Properties predicted by machine learning for real and hypothetical materials (not simulated directly)

Crystal & Theory & Remark & Mean bond length [Å] \\
\hline
amorphous silicon tin aluminum oxide (Si₀.₅₅Sn₀.₂₇Al₀.₁₈O₁.₉₁) & ML-r²SCAN+rVV10 & a learned potential made the glass & 1.790 \\
amorphous Se-Te-Ge (38 at.% Te and 16 at.% Ge, balance Se) & ML-r²SCAN+rVV10 & a learned potential made the glass & 2.526 \\
amorphous Si₀.₂₂₁C₀.₅₇₄N₀.₂₀₆:H (32 at.% H, mass density 2.730 g cm⁻³) & ML-r²SCAN+rVV10 & a learned potential made the glass & 1.651 \\
amorphous Si65Sr24Fe11 oxynitride with 10% N & ML-r²SCAN+rVV10 & a learned potential made the glass & 2.025 \\
Co-Ba-Ta glass (14 at.% Ba and 13 at.% Ta, balance Co) & ML-r²SCAN & a learned potential made the glass & 2.813 \\
amorphous SiSrON (27 at.% Si, 18 at.% Sr, 20.9 at.% O and 34.1 at.% N) & ML-r²SCAN+rVV10 & a learned potential made the glass & 2.210 \\
amorphous C-H-Al (38 at.% H and 12 at.% Al, balance C, mass density 1.864 g cm⁻³) & ML-r²SCAN+rVV10 & a learned potential made the glass & 1.645 \\
amorphous In71Mg15Al14 oxide & ML-r²SCAN+rVV10 & a learned potential made the glass & 2.099 \\
amorphous Si$_{19.1}$Ca$_{14.3}$Ta$_{6.4}$O$_{43.3}$N$_{16.8}$ & ML-r²SCAN+rVV10 & a learned potential made the glass & 2.071 \\
amorphous hafnium tantalum zirconium oxide (Hf₀.₆Ta₀.₂₇Zr₀.₁₃O₂.₁₃₅) & ML-r²SCAN+rVV10 & a learned potential made the glass & 2.079 \\
amorphous Zr85Y15 oxide & ML-r²SCAN+rVV10 & a learned potential made the glass & 2.161 \\
amorphous W69Y21K10 & ML-r²SCAN & a learned potential made the glass & 3.127 \\
Co-Ga glass (13 at.% Ga, balance Co) & ML-r²SCAN & a learned potential made the glass & 2.522 \\
amorphous Te-Sn-O (cation ratio Te:Sn = 69:31) & ML-r²SCAN+rVV10 & a learned potential made the glass & 1.994 \\
amorphous Pb63B37 oxide & ML-r²SCAN+rVV10 & a learned potential made the glass & 2.171 \\
amorphous In16Al17Te67 & ML-r²SCAN+rVV10 & a learned potential made the glass & 2.722 \\
amorphous tin phosphorus indium oxide (Sn₀.₄₃P₀.₃₇In₀.₂O₂.₀₈₅) & ML-r²SCAN+rVV10 & a learned potential made the glass & 1.933 \\
amorphous P-B-Al (29 at.% B and 10 at.% Al, balance P) & ML-r²SCAN & a learned potential made the glass & 2.209 \\
amorphous B-Nb-Fe-Zn (33 at.% Nb, 14 at.% Fe and 9 at.% Zn, balance B) & ML-r²SCAN & a learned potential made the glass & 2.503 \\
amorphous W-Zr-N (33 at.% Zr and 19 at.% N, balance W) & ML-r²SCAN & a learned potential made the glass & 2.874 \\
amorphous B₀.₇₂₆N₀.₂₇₄:H (5 at.% H, mass density 2.595 g cm⁻³) & ML-r²SCAN+rVV10 & a learned potential made the glass & 1.661 \\
amorphous boron lead tantalum phosphorus oxide (B₀.₅₅Pb₀.₂Ta₀.₁₉P₀.₀₆O₁.₆₅) & ML-r²SCAN+rVV10 & a learned potential made the glass & 1.895 \\
amorphous titanium aluminum oxide (Ti₀.₅₇Al₀.₄₃O₁.₇₈₅) & ML-r²SCAN+rVV10 & a learned potential made the glass & 1.894 \\
amorphous Zn61La39 oxynitride with 31% N & ML-r²SCAN+rVV10 & a learned potential made the glass & 2.259 \\
amorphous lanthanum titanium hafnium oxide (La₀.₄₁Ti₀.₃₄Hf₀.₂₅O₁.₇₉₅) & ML-r²SCAN+rVV10 & a learned potential made the glass & 2.245 \\
amorphous BWON (30.4 at.% B, 10.7 at.% W, 21.2 at.% O and 37.7 at.% N) & ML-r²SCAN+rVV10 & a learned potential made the glass & 1.708 \\
amorphous Si64N36 oxide & ML-r²SCAN+rVV10 & a learned potential made the glass & 1.642 \\
amorphous Fe-Si-C-P (19 at.% Si, 14 at.% C and 10 at.% P, balance Fe) & ML-r²SCAN & a learned potential made the glass & 2.448 \\
amorphous La85Fe15 oxynitride with 39% N & ML-r²SCAN+rVV10 & a learned potential made the glass & 2.443 \\
amorphous tantalum titanium niobium oxide (Ta₀.₅₃Ti₀.₃₆Nb₀.₁₁O₂.₃₂) & ML-r²SCAN+rVV10 & a learned potential made the glass & 1.948 \\
amorphous Ge-Se-Sn (44 at.% Se and 9 at.% Sn, balance Ge) & ML-r²SCAN+rVV10 & a learned potential made the glass & 2.545 \\
amorphous AlZrBON (23.1 at.% Al, 12.4 at.% Zr, 7.3 at.% B, 30.9 at.% O and 26.3 at.% N) & ML-r²SCAN+rVV10 & a learned potential made the glass & 1.922 \\